Surrogate-model predictions

compound; method; interfacial work of separation [J/m^2]
TaC(100) (Fm-3m)/Co2B(101) (I4/mcm) junction; estimated r2SCAN+rVV10; 3.69